Calculated results with some random noise added

The S_Ge-V_Ge pair in germanium was studied in approximate HSE06, where its ε(-1/-2) − E_V equals 0.63 eV.